| formula | symmetry | theory | result |
|---|---|---|---|
| Ba2ZrTi3AlZn2 | P3121 | ML-DFT (r2SCAN) | width of hyperbolic range 0.000 eV |
| MgZn2 | P63/mmc | ML-DFT (r2SCAN) | wavelength (dip in reflectance) 649 nm |